Properties predicted by machine learning for possibly hypothetical materials.

formula, system, theory, ΔH_sol (elemental solute reference) [eV]
body-centered tetragonal In, Si at infinite dilution, ML-r2SCAN meta-GGA, 1.24